compound, functional, remark, energy per unit area required to separate the layers [J m⁻²]
Mg3Se2O5(OH)4 bilayer (space group No. 185), ML-r2SCAN+rVV10, this method failed a lab check, 0.316
AgI bilayer, ML-r2SCAN+rVV10, this method failed a lab check, 0.240
bilayer CaPS3, ML-r2SCAN+rVV10, this method failed a lab check, 0.203
ZnAlCl4 bilayer, ML-r2SCAN+rVV10, this method failed a lab check, 0.160
ZrTiSe3 bilayer, ML-r2SCAN+rVV10, this method failed a lab check, 0.341
ZnO bilayer, ML-r2SCAN+rVV10, this method failed a lab check, 0.406
InTe bilayer, ML-r2SCAN+rVV10, this method failed a lab check, 0.229
HfOCl2 bilayer, ML-r2SCAN+rVV10, this method failed a lab check, 0.216
PdNBr bilayer, ML-r2SCAN+rVV10, this method failed a lab check, 0.271
Ni2CS2 bilayer, ML-r2SCAN+rVV10, this method failed a lab check, 0.383
bilayer BiBr3, ML-r2SCAN+rVV10, this method failed a lab check, 0.179
PbS bilayer, ML-r2SCAN+rVV10, this method failed a lab check, 0.388
NbCoSe4 bilayer, ML-r2SCAN+rVV10, this method failed a lab check, 0.357
Mo(OH)2 bilayer, ML-r2SCAN+rVV10, this method failed a lab check, 0.709
Zn3V4 bilayer, ML-r2SCAN+rVV10, this method failed a lab check, 0.442
BaBi2O4 bilayer, ML-r2SCAN+rVV10, this method failed a lab check, 0.349
NaReO2F4 bilayer, ML-r2SCAN+rVV10, this method failed a lab check, 0.296
TaNi2Te2 bilayer, ML-r2SCAN+rVV10, this method failed a lab check, 0.371
TaSe2Br2 bilayer, ML-r2SCAN+rVV10, this method failed a lab check, 0.231
Nb2PtSe6 bilayer, ML-r2SCAN+rVV10, this method failed a lab check, 0.354
bilayer YMnI, ML-r2SCAN+rVV10, this method failed a lab check, 0.269
bilayer YF4, ML-r2SCAN+rVV10, this method failed a lab check, 0.382
MnBi2Se4 bilayer, ML-r2SCAN+rVV10, this method failed a lab check, 0.296